Properties predicted by machine learning.

- Pb(111)/HfSiO$_{4}$(101) (zircon type): ML-r2SCAN+rVV10 with HSE06 band edges electron barrier 3.57 eV
- CuZn(110)/AlF$_{3}$(01$\bar{1}$2) (rhombohedral trifluoride type): ML-r2SCAN+rVV10 with HSE06 band edges electron barrier 1.95 eV
- Ni(111)/CaMoO$_{4}$(001) (scheelite type): ML-r2SCAN+rVV10 with HSE06 band edges electron barrier 0.72 eV
- In(101)/MoO$_{3}$(100) (molybdite type): ML-r2SCAN+rVV10 with HSE06 band edges electron barrier 0.37 eV
- Cr(110)/SrSnO$_{3}$(001) (orthorhombic perovskite type): ML-r2SCAN+rVV10 with HSE06 band edges electron barrier -0.25 eV
- Ir(111)/BaO-terminated BaSnO$_{3}$(001) (cubic perovskite type): ML-r2SCAN+rVV10 with HSE06 band edges electron barrier 0.33 eV
- Cd(0001) on SrO(110) (rock salt structure): ML-r2SCAN+rVV10 with HSE06 band edges electron barrier 1.53 eV
- Pb(111)/Mg$_{2}$SiO$_{4}$(100) (olivine type): ML-r2SCAN+rVV10 with HSE06 band edges electron barrier 3.43 eV
- CoAl(110) on SrF2(110) (fluorite structure): ML-r2SCAN+rVV10 with HSE06 band edges electron barrier 3.42 eV
- AgMg(110) on ZnO(10−10) (wurtzite structure): ML-r2SCAN+rVV10 with HSE06 band edges electron barrier -0.09 eV
- TiAl(101)/YAlO$_{3}$(100) (orthorhombic perovskite type): ML-r2SCAN+rVV10 with HSE06 band edges electron barrier 2.71 eV
- Sn(100)/BaO(001) (rock salt type): ML-r2SCAN+rVV10 with HSE06 band edges electron barrier 0.98 eV
- NiAl(110)/K-terminated KMgF$_{3}$(001) (cubic perovskite type): ML-r2SCAN+rVV10 with HSE06 band edges electron barrier 4.36 eV
- Os(0001)/AlF$_{3}$(01$\bar{1}$2) (rhombohedral trifluoride type): ML-r2SCAN+rVV10 with HSE06 band edges electron barrier 2.42 eV
- Al$_{3}$Sc(111)/Al$_{2}$O$_{3}$(0001) (corundum structure): ML-r2SCAN+rVV10 with HSE06 band edges electron barrier 4.61 eV
- W(110)/NaCl(110) (rock salt type): ML-r2SCAN+rVV10 with HSE06 band edges electron barrier 2.11 eV
- CuZn(110)/SiO$_{2}$(0001) (quartz structure): ML-r2SCAN+rVV10 with HSE06 band edges electron barrier 2.69 eV
- Cu$_{3}$Au(111)/Ga$_{2}$O$_{3}$(0001) (corundum structure): ML-r2SCAN+rVV10 with HSE06 band edges electron barrier 1.96 eV
- V(110) on SrMoO4(112) (scheelite structure): ML-r2SCAN+rVV10 with HSE06 band edges electron barrier 0.73 eV
- Ru(0001)/Li$_{2}$O(110) (antifluorite type): ML-r2SCAN+rVV10 with HSE06 band edges electron barrier 3.61 eV
- Zn(0001)/LaOCl(001) (matlockite type): ML-r2SCAN+rVV10 with HSE06 band edges electron barrier 1.71 eV
- Al3Sc(111) on Mg-ended KMgF3(001) (cubic perovskite structure): ML-r2SCAN+rVV10 with HSE06 band edges electron barrier 3.83 eV
- Zn(0001)/ZnO(11$\bar{2}$0) (wurtzite type): ML-r2SCAN+rVV10 with HSE06 band edges electron barrier 0.00 eV
- Ru(0001) on ZnAl2O4(001) (spinel structure): ML-r2SCAN+rVV10 with HSE06 band edges electron barrier 2.68 eV